La14Zn7Si2Se31 in Cm by ML-r2SCAN+rVV10 => formation energy -1.8 eV per atom
Cu₂MgF₆ in C2/m by ML-r2SCAN+U and HSE06 => electronic permittivity 2.2
ZnCN₂ (zinc cyanamide) in I-42d by ML-r2SCAN => static dielectric constant 7
Hf₁₇.₃Sn₁₂.₉Al₃.₇O₆₆ glass by ML-r2SCAN (remark: a learned potential made the glass) => static dielectric constant 16
Mg₁₆TlIn₃F₅₂ in P1 by ML-r2SCAN (remark: without LO-TO splitting) => highest zone-center phonon frequency 605 cm⁻¹
Ag(111) in contact with ZnTiO₃(0001) by ML-r2SCAN+rVV10 (remark: this method failed a lab check) => work of separation 0.9 J/m²
Si₂₄.₆Y₁₀.₆Mg₁.₅O₅₇N₆.₃ glass by ML-r2SCAN (remark: a learned potential made the glass) => formation energy -3.0 eV/atom
Ca₃BiN(110) (Pm-3m)/HfO₂(110) (Fm-3m) interface by ML-r2SCAN+rVV10 (remark: this method failed a lab check) => work of separation 1.3 J/m²
K₂Hf₃MgC₄N₂ in P-3m1 by ML-r2SCAN => bulk modulus 111 GPa
Y (yttrium) in P6/mmm, aluminum dissolved at low concentration by ML-r2SCAN => heat of solution from its element -0.7 eV
Sr2PoSi8O20 in I422 by ML-r2SCAN (remark: without LO-TO splitting) => highest zone-center phonon frequency 1195 cm⁻¹
Hf₆Te₂SeO₉ in Pcca by ML-r2SCAN+rVV10 => shear modulus 53 GPa
FeRu deposited on a-SiO₂ by ML-r2SCAN (remark: a learned potential made the glass; this method failed a lab check) => effective work function 4.4 eV
amorphous B67Nb26Mo7 by ML-r2SCAN (remark: a learned potential made the glass; the modulus is about 15% above a fully relaxed glass's) => Young's modulus 278 GPa
Sr₅Ir₃O₁₂ in P-62m by ML-r2SCAN => bulk modulus 124 GPa
LiAu₆Te in I4/mmm by ML-PBEsol => resistivity at 300 K 19 μΩ cm
MgPdSr₆ in I4/mmm, (001) surface by ML-BEEF-vdW, on RPBE's structures => adsorption energy of Cl by BEEF-vdW -3.0 eV
Ta₆Se₃N in R3, neutral N vacancy defect, N-rich by ML-r2SCAN => formation energy 2.6 eV
Ba₂Pd₅Zn₃ in Ibam, (121) surface by ML-r2SCAN => work function 3.2 eV
RbTlTeSe4 in Cm by ML-r2SCAN+rVV10 => estimated band gap 0.9 eV
antimony-sulfur glass (49 at.% Sb and 51 at.% S) by ML-r2SCAN+rVV10 (remark: a learned potential made the glass) => formation energy -0.1 eV/atom
NaLi₃S₄ in Cm by ML-r2SCAN => formation energy -1.1 eV per atom
SnAs (tin arsenide) in C2/m, Pb dopant on an As site by ML-DD-RSH-CAM (remark: further charges may be stable) => transition level above valence band (0/-1) 0.0 eV
Ba2Zr in P-3m1, (01-13) surface by ML-r2SCAN => surface energy 0.4 J/m²